Output of a DFT surrogate for real and hypothetical materials (not simulated directly).

Formula; Space group; System; Theory; IP [eV]
(1 1 1)-oriented HfTh2ZrPb4S12 surface; P-1, No. 2; -; ML-DFT-r2SCAN; 5.7
(01-12)-oriented Fe3O3N surface; R-3m, No. 166; -; ML-DFT-r2SCAN; 5.0
(10-10)-oriented Cs2Sr2In2Cu2S7 surface; P-3m1, No. 164; -; ML-r²SCAN+rVV10; 3.6
barium strontium silicide (BaSrSi); F-43m, No. 216; (1 0 0) surface; ML-DFT-r2SCAN; 2.3
Sc4Zr3O12; P-1; (001) surface; ML-DFT-r2SCAN; 7.1
rubidium gallium telluride (RbGa3Te5); C2/m, No. 12; (1 0 0) surface; ML-r²SCAN+rVV10; 4.7
strontium tin oxide (SrSn2O3); Pnma, No. 62; (0 1 0) surface; ML-DFT-r2SCAN; 5.1
strontium vanadium oxide (Sr4V2O9); P2_1/m, No. 11; (0 0 1) surface; ML-r²SCAN+U; 4.5
(0 0 1)-oriented SrHf2(GeN2)5 surface; P2_1/c, No. 14; -; ML-DFT-r2SCAN; 4.4
thallium lead zirconium selenide (Tl2PbZrSe4); I-42m, No. 121; (1 0 0) surface; ML-r²SCAN+rVV10; 5.6
barium bismuth sulfide (BaBi2S4); R-3m, No. 166; (0001) surface; ML-DFT-r2SCAN; 6.6
cesium barium lithium antimonide (Cs2Ba5Li3Sb5); P4/nmm, No. 129; (1 1 0) surface; ML-r²SCAN+rVV10; 2.7
(1 1 0)-oriented K2NaP3O9 surface; P2_13, No. 198; -; ML-DFT-r2SCAN; 6.3
strontium tantalum oxide (Sr3Ta2O8); C2/c, No. 15; (3 1 -4) surface; ML-DFT-r2SCAN; 5.6
Nb2O5; Pnma; (210) surface; ML-DFT-r2SCAN; 7.8
(2 1 0)-oriented C13H14N4S surface; Pc, No. 7; -; ML-r²SCAN+rVV10; 5.3